formula & symmetry & functional & shear modulus [GPa] \\
\hline
CoMn₅O₁₄Sr₂W & P-1, no. 2 & ML-r2SCAN+U & 47.3 \\